Estimates, from a fitted model

Columns: ML-estimated bulk modulus [gigapascals]; ML-estimated H_V [GPa]; ML-estimated Debye characteristic temperature [kelvins]
V₀.₃ZrMo₁.₇ is 187 6.7 326
Ta₀.₃₈W₀.₆₂B is 332 27.8 536
Sn₅NiZr is 86 3.36 262
Co₂SrO₄ is 126 8.5 418
ZnSr₄Si₂N₆ is 100 8.1 402
RuI₃O₉ is 36.2 3.55 248
Gd4O3 is 105 5.9 300
Mg₀.₇₉Fe₀.₂₁O is 161 8.8 783
MgNb₃ is 134 3.59 251
Hg₃AgIn₁₁S₂₀ is 66 2.11 217
ZnGe is 66 3.16 308
NCl4As4O6I is 16.1 1.41 182
Be₃Al₁.₉₉Cr₀.₀₁Si₆O₁₈ is 179 14.0 806
FeBi3 is 51 1.54 136
CoCl₃ is 23.1 1.76 228
Pr1.9Nd0.1O3 is 134 6.7 352
ScB₄ is 197 31.9 1025
NiGeO₃ is 203 9.3 607
Al₃Li₃LuBO₉ is 109 8.0 591
Bi₂Be₂Y is 62 3.10 244
HfN₂ is 314 25.8 560
Al₀.₁₂Fe₀.₈₈O₂H is 136 6.3 585
Ba4Cs2O21Si8 is 54 5.8 364
Zr₂MnSi₃ is 150 12.5 508
CeB₂ is 143 12.9 547
ZnF is 60 2.11 287
Ba2ScBiO6 is 137 8.6 443
Tm₀.₆₆Fe₀.₃₄O₂H is 117 6.5 428
Lu₂O₃B₆ is 190 19.3 546
In₈RuCe₂ is 70 1.95 208
K₀.₁Ca₀.₉O₂ is 83 4.24 475
RuMgTb is 76 3.60 233